Surrogate-model predictions

Formula	Method	Work of separation W_sep [J/m^2]
Pnma GeS(100) on I-42d CuAlTe2(001)	ML-r2SCAN+rVV10	0.28